Estimates, from a fitted model

# ML-estimated thermal conductivity [W/(m K)]; ML-estimated bulk modulus [GPa]; ML-estimated volume per atom [Å³]
rubidium barium fluoride RbBaF3 is 1.89, 38, 22.0
Sr6Ta9N19 is 4.69, 180, 13.60
silver arsenide AgAs2 is 3.97, 65, 20.9
titanium vanadium sulfide Ti0.2517V0.7552S2 is 2.80, 54, 17.76
platinum antimonide Pt0.9Sb0.1 is 17.0, 250, 15.55
In4 O27 Sb6 Ti6 is 1.60, 100, 12.87
potassium ytterbium indium fluoride K2YbInF8 is 1.86, 49, 15.51
Bi1 Cd1 Cl1 Se2 is 0.62, 39, 26.0
Bi1 Br2 Cu1 S1 is 0.73, 34, 24.7
O10 Si1 Sr1 Tc2 is 2.12, 41, 14.29
Cr-Ga compound CrGa2 is 12.1, 90, 14.82
Eu1 K1 O10 Te4 is 1.52, 43, 16.54
cubic TmNiSb0.85P0.15 (F-43m, no. 216) is 2.96, 110, 19.77
ordered Si0.875Sn0.125 is 21.1, 90, 21.4
cesium gadolinium tin selenide CsGdSnSe4 is 0.72, 20, 32.8
Cd0.7Ni0.3O is 5.4, 150, 11.64
Ge0.01TeSn0.99 is 3.16, 38, 31.6
aluminum monotelluride is 7.9, 28, 29.4
V3Se0.3S0.7 (I-42m) is 3.49, 190, 13.23
ordered GeS2.5Se0.5 is 2.18, 14, 25.0
lanthanum neodymium antimonide La0.9Nd0.1Sb is 1.81, 61, 33.8
Eu9Lu3In3NiTe19 is 0.67, 37, 31.9
lithium silver indium selenide Li0.86Ag0.14InSe2 is 2.18, 35, 25.1
Mg1 Sb1 Zr1 is 14.3, 73, 22.5
praseodymium gallium oxide Pr3Ga5O12 is 6.4, 160, 12.51
thallium barium bromide TlBa2Br5 is 0.51, 21, 34.6
B1 Bi1 I1 is 2.77, 22, 29.5
vanadium nitride VN3 is 13.8, 73, 10.68
O14 P2 Sc3 Sm3 is 2.09, 140, 12.41
Ca2.258Cd0.7Mn0.003Fe0.099Al1.94Si3O12 is 4.17, 160, 10.55
ordered SrSn0.5Si0.5O3 is 3.71, 170, 12.07
CaVSe3 is 0.76, 51, 22.4